Machine-learning estimates for real and hypothetical materials (not calculations)

We ran ML-r²SCAN+rVV10 with HSE06 band edges on substitutional gallium on the tin site (Ga_Sn) in ZnSnSbAs in Cc, monoclinic (remark: further charges may be stable) and found that its (-/0) defect level below the bottom of the conduction band is 0.50 eV. When Y4Ge2OS in P2/m, monoclinic is calculated with ML-DFT-r2SCAN, the σ_abs/V for a small spherical nanoparticle in water at λ = 700–1350 nm is 6.86 μm²/μm³. When Ca4SiN4 in P21/c is calculated with ML-DFT-r2SCAN, the arithmetic mean of the phonon frequencies is 358 cm^-1. We ran ML-DFT-r2SCAN on SrPd2GaSb (strontium palladium gallium antimonide) in I4/mmm, tetragonal and found that its second-order elastic constant C66 is 16.2 GPa. We ran ML-r²SCAN with spin–orbit coupling on Rb2KLiBr4 (rubidium potassium lithium bromide) in R3m, rhombohedral and found that its band gap Eg including spin-orbit coupling (r2SCAN) is 4.63 eV. When V2In2Cu2Se3S5 in I4mm, tetragonal is calculated with ML-DFT-r2SCAN, the lateral contraction ratio ν is 0.302. When RbSc5Se8 (rubidium scandium selenide) in C2/m, monoclinic is calculated with ML-r²SCAN+rVV10, the cohesive energy per atom with spin-orbit coupling (SOC) is 5.01 eV/atom. When BaVF5 (barium vanadium fluoride) in P212121, orthorhombic is calculated with ML-r²SCAN+U, the Debye temperature (ΘD) is 315 K. When In3AgPoAs2Se in P21, monoclinic is calculated with ML-DFT-r2SCAN, the cohesive energy of the solid is 2.85 eV/atom. When substitutional vanadium on the magnesium site in CaMg2N2 (calcium magnesium nitride) in P-3m1, trigonal (at the defect's most favorable μ limit) is calculated with ML-r²SCAN with HSE06 band edges (remark: further charges may be stable), the defect formation energy ΔHD,q (q = +1, EF = EV) is -0.42 eV. We ran ML-DFT-r2SCAN on FrCd4As3 (francium cadmium arsenide) in P4/mmm, tetragonal and found that its phonon free energy at 200 K is -25.0 meV per atom.